Please note that all values here are machine-learned estimates of the indicated method's results, not actual calculations or measurements. Some random noise has been added.

The short answer is that the ML-predicted HSE06 complex binding energy (neutral defects, > 0 is attractive) for the ($\mathrm{Cr_{Ge}}$–$\mathrm{Na_{Si}}$) defect complex in zinc-blende SiGe (atomically ordered alloy) is about 1.87 eV.
Entry for a substitutional S dopant adjacent to a substitutional Se dopant (S_Si–Se_Si) in diamond cubic silicon: ML-predicted HSE06 association energy (neutral defects, positive = bound) = 2.16 eV.
For a vacancy decorated with four Si on adjacent substitutional sites in Ge after capturing interstitial Al, ML-predicted HSE06 gives the incremental binding energy (separate cluster and interstitial minus the combined complex, all neutral) as 5.2 eV.
System: the carbon-fluorine pair (C_Si–F_i) in zinc-blende Si0.5Ge0.5 (an ordered alloy); functional: ML-predicted HSE06; pair binding energy (neutral defects, isolated defects minus complex): 0.5 eV.
The ML-predicted HSE06 functional places the interstitial detachment energy (cost of moving the added interstitial far from the cluster, all species neutral) for a vacant site bordered by three P in substitutional positions in Si (silicon) after capturing one Na atom in an interstitial position at 3.20 eV.
ML-predicted HSE06 sequential binding energy (energy with which the preformed neutral cluster holds one further neutral interstitial) for one Li atom in an interstitial position trapped by the vacancy-dopant cluster Sn4V in diamond-cubic Ge (Fd-3m): about 1.01 eV.
With ML-predicted HSE06, the binding energy (neutral pair from neutral constituents, positive means attraction) for Ag_{Si}-Mnᵢ in diamond cubic silicon (Fd3̄m, #227) is 1.8 eV.
Note that the ML-predicted HSE06 binding energy of the complex (energy cost of separating the pair) for neutral pair from neutral constituents for Ca on Si's site next to interstitial Ru in diamond cubic Si (Fd-3m) is 2.71 eV.
The ML-predicted HSE06 result for the capture energy (drop in energy on adding one neutral interstitial to the neutral cluster) of a dopant-vacancy complex of composition Si3V in germanium after capturing the Pd interstitial is 4.0 eV.
ML-predicted HSE06 predicts the total binding energy (energy released on assembling the neutral cluster from isolated neutral defects) for a vacancy whose nearest neighbours include one In and three Ge in diamond cubic Si to be 3.6 eV.
Modelling diamond cubic Si containing one Cr atom in an interstitial position attached to a dopant-vacancy complex of composition Ga2V (remark: all defects neutral) with ML-predicted HSE06, one finds that the binding energy of the added interstitial is 2.2 eV.
This section concerns the W interstitial complexed with the C interstitial (W(i)–C(i)) in zinc-blende SiGe (ordered alloy), whose binding energy of the complex (neutral pair from neutral constituents, isolated defects minus complex) in ML-predicted HSE06 is about 1.3 eV.
At the ML-predicted HSE06 level, the capture energy (drop in energy on adding one neutral interstitial to the neutral cluster) for diamond-cubic Ge (Fd-3m) containing the Ni interstitial attached to a vacant site bordered by three Sb in substitutional positions is 2.3 eV.
ML-predicted HSE06 interstitial detachment energy (cost of moving the added interstitial far from the cluster, all species neutral) for a single S interstitial trapped by a vacancy with one Mg on neighbouring lattice sites in diamond-cubic Ge (Fd-3m): 3.5 eV.
